Neural-network predictions (not calculations)

With ML-r2SCAN meta-GGA, we obtain for Pd5 Rh4 Si4 (231) [I4/m, no. 87] a tensile surface stress averaged over directions of 2.3 N/m.